Task: estimate the ML-r2SCAN with HSE06's shift result for amorphous Sb51Ge30Se19 (remark: a learned potential made the glass; this method failed a lab check).
Answer: estimated E$_{g}$ (Tauc) 0.27 eV

Q: What does ML-r²SCAN give for BaLa6Ga5Rh2 (P4/nmm)?
A: The plasma energy is 2.22 eV.

Q: What does ML-r²SCAN give for a La$_{2}$ScCu$_{2}$(310) slab (No. 127)?
A: The surface formation energy is 1.01 J/m2.

Task: estimate the ML-r²SCAN result for Ge15OsO32 (C2).
Answer: hole effective mass m$_{h}$* 11.0 m0

Q: What does an ML model of a dielectric-dependent hybrid + spin-orbit coupling give for the β-Al$_{0.25}$In$_{0.5}$Ga$_{1.25}$O$_{3}$/β-Al$_{1.5}$In$_{0.5}$O$_{3}$ interface on a (001) β-Al$_{0.5}$Ga$_{1.5}$O$_{3}$ substrate (remark: this method failed a lab check)?
A: The conduction band step from β-Al$_{0.25}$In$_{0.5}$Ga$_{1.25}$O$_{3}$ to β-Al$_{1.5}$In$_{0.5}$O$_{3}$ is 1.02 eV.

Q: What does ML-r2SCAN+rVV10 give for 2L-NiNBr (remark: this method failed a lab check)?
A: The separation work is 0.249 J/m2.

Task: estimate the ML-PBEsol result for KLu6O12 (R-3).
Answer: estimated band gap 0.00 eV

Task: estimate the ML-RPBE result for a LaCu$_{2}$(210) slab (No. 62).
Answer: E$_{ads}$ of CO (RPBE) -1.06 eV

Task: estimate the ML-r2SCAN, quasi-harmonic to first order result for SrPa2O6 (P-3m1).
Answer: α$_{V}$/3 at 300 K (r2SCAN) 9.8 ×10⁻⁶ K⁻¹

Q: What does ML-r²SCAN give for the Zn_Ni + Ni_Zn antisite pair in Ni$_{6}$Zn$_{2}$C (No. 225) (charge: 0)?
A: The total energy change on exchanging the positions of two nearby atoms is 1.42 eV.

Q: What does an ML model of the study of adsorption in HSE06 (starting from r2SCAN's structures) give for a NbNiSb(210) slab (No. 62)?
A: The HSE06 adsorption energy of H is -0.90 eV.

Task: estimate the ML-r2SCAN+rVV10 with HSE06 band edges result for Pbcn Rh2S3(010) on Pm-3m CsPbCl3(110).
Answer: valence band step from CsPbCl$_{3}$ to Rh$_{2}$S$_{3}$ -0.24 eV